Predictions of a model fitted to DFT for materials that may not exist (not calculations).

Crystal & Symmetry & Theory & Remark & Result \\
\hline
Cd5P2I4 & Pm & ML-r2SCAN+rVV10 & - & bandgap calculated with spin–orbit coupling (SOC) 1.45 eV \\
YNi11 & I41/amd & ML-r2SCAN meta-GGA & - & imaginary dielectric function ε$_{2}$ (interband only) at 0.5 eV 114 \\
orthorhombic Ca$_{2}$AuZn$_{5}$ & Cmcm, no. 63 & ML-r2SCAN meta-GGA & - & C$_{abs}$/V of a small sphere in water (700–1350 nm) 3.08 μm²/μm³ \\
amorphous Si49Na40Zr11 oxide & - & ML-r2SCAN with HSE06's shift & a learned potential made the glass; this method failed a lab check & n at 633 nm 1.572 \\
La5ScAu4 & P4/mmm & ML-r2SCAN meta-GGA & - & imaginary dielectric function ε$_{2}$ (interband only) at 0.5 eV 72 \\
rhombohedral Ti$_{3}$MnNi$_{6}$Ir$_{6}$ & R$\bar{3}$m, no. 166 & ML-r2SCAN meta-GGA & - & μ$_{0M}$ 0.254 T \\
rhombohedral Y$_{4}$BiN$_{2}$Se & R3m, no. 160 & ML-r2SCAN+rVV10 & - & C33 179 GPa \\
trigonal AlGeLaS & P3m1, no. 156 & ML-r2SCAN+rVV10 & - & T$_{Debye}$ 323 K \\
Y2ZnSn3Ru2 & Pm & ML-r2SCAN meta-GGA & - & luminous transmittance T$_{lum}$ for a 10 nm thin film 27.1 % \\
ScOsSi & Pnma & ML-r2SCAN meta-GGA & - & luminous transmittance T$_{lum}$ for a 10 nm thin film 26.6 % \\
monoclinic GeOS & P2$_{1}$/c, no. 14 & ML-r2SCAN and r2SCAN+rVV10 & - & electronic polarizability volume 6.45 Å³ per formula unit \\
ScWCo6 & P4/mmm & ML-r2SCAN meta-GGA & probably metallic, and in good metals electrons carry most of the heat & lower limit of lattice thermal conductivity 1.18 W m-1 K-1 \\